According to ML-r2SCAN+U, Mg7Mo6O24 (space group P-1) has a valence band DOS mass of 10.6 m0.
At the ML-r2SCAN+U level, Mg8Mn3O11 (space group R-3m) shows a valence band DOS mass of 8.5 m0.